Machine-learning estimates, not calculations

zinc-blende GaP, nearest-neighbour configuration of a vacant Ga site and F substituting for P by ML-estimated HSE06 → neutral binding energy 3.7 eV
cubic AlAs, nearest-neighbour configuration of the Co interstitial and the Sr-on-Al substitution by ML-estimated HSE06 → binding energy (positive if they attract) (Sr_Al(0) + Co_i(+1) → Sr_Al–Co_i(+1)) 0.38 eV
cubic diamond (C), complex of indium in place of one carbon atom and substitutional sodium on the carbon sublattice by ML-estimated HSE06 → binding energy, neutral complex from neutral partners 6.8 eV
4H-SiC, complex of a Na interstitial and an O interstitial by estimated HSE06 → binding energy (attraction positive) for Na_i(+1) + O_i(-2) → Na_i–O_i(-1) 1.44 eV
rhombohedral LaAlO3, Mo on La's site next to interstitial H by surrogate HSE06 → binding energy (attraction positive) for Mo_La(+3) + H_i(+1) → Mo_La–H_i(+4) 0.17 eV
wurtzite AlN, Mo on the Al sublattice adjacent to a single Na atom replacing Al by ML-HSE06 → binding energy when E_F lies at mid-gap 1.37 eV
alpha-GaN, Zr at a site normally held by Ga with a single Fe interstitial as its nearest neighbour by estimated HSE06 → pair binding energy (Zr_Ga(+1) + Fe_i(0) → Zr_Ga–Fe_i(+1)) 0.3 eV
wurtzite BeO, Br at a site normally held by O directly beside the Be monovacancy by ML-predicted HSE06 → binding energy of the neutral pair 9.9 eV
beta-Ga2O3, N-on-O substitution in the first coordination shell of Y occupying one Ga site by ML-predicted HSE06 → binding energy associated with N_O(0) + Y_Ga(0) → N_O–Y_Ga(0) -0.44 eV
monoclinic HfO2, nearest-neighbour pair of the F_O substitutional defect and C at an interstitial site by estimated HSE06 → pair binding energy at total charge -3 1.76 eV
zinc-blende GaAs, Cl_As substitutional defect paired with the O-on-As substitution at nearest-neighbour distance by ML-predicted HSE06 → neutral complex dissociation energy 1.07 eV
HfZrO4 in Pc, copper replacing a zirconium atom next to a Fe_i interstitial, an ordered alloy by surrogate HSE06 → binding energy of the -1 complex 1.69 eV
monoclinic ZrO2, nearest-neighbor pair of interstitial H and interstitial C by estimated HSE06 → pair binding energy at total charge -1 1.66 eV
HfSiO4 in I41/amd, nearest-neighbor pair of Lu substituting for Si and C on the Si site by ML-estimated HSE06 → binding energy with pair and constituents neutral 1.2 eV
wurtzite ZnO, hafnium on the zinc site beside silver replacing a zinc atom by surrogate HSE06 → Fermi-level-dependent binding energy at mid-gap 1.06 eV
anatase TiO2, one Li atom in place of a host Ti atom and substitutional Si on the Ti site side by side by surrogate HSE06 → fixed-charge binding energy for Li_Ti(0) + Si_Ti(0) → Li_Ti–Si_Ti(0) 0.61 eV
hexagonal La2O3, Si on La's site next to Zn on La's site by surrogate HSE06 → binding energy for Si_La(-1) + Zn_La(-3) → Si_La–Zn_La(-4) 0.43 eV
BN in F-43m, F_N-Ta_B complex by ML-estimated HSE06 → neutral binding energy 3.2 eV
bulk 2H-WSe2, interstitial Li and Mg on the W sublattice side by side by surrogate HSE06 → binding energy (positive if they attract) (Mg_W(-2) + Li_i(+1) → Mg_W–Li_i(-1)) 1.01 eV
alpha-Al2O3 in R-3c, complex of a La_Al substitution and Li on the Al site by surrogate HSE06 → binding energy (positive if they attract) (Fermi level at the conduction band's bottom) 0.29 eV
CuAu-type InGaAs2, 1NN complex of W on the Ga sublattice with Fe at a site normally held by In, an ordered alloy by surrogate HSE06 → binding energy associated with Fe_In(-1) + W_Ga(+1) → Fe_In–W_Ga(0) 0.29 eV
antiferrodistortive SrTiO3, Hf_Sr substitutional defect next to Ga at a site normally held by Sr by ML-estimated HSE06 → binding energy (positive if they attract) (Fermi level at the conduction band's bottom) 0.1 eV
Si-I, Ag_Si substitution next to Zn in place of one Si atom by ML-HSE06 → fixed-charge binding energy (q = 0) 1.8 eV
β-Si3N4, Be_Si-C_N complex by surrogate HSE06 → complex binding energy for total charge -2 -0.06 eV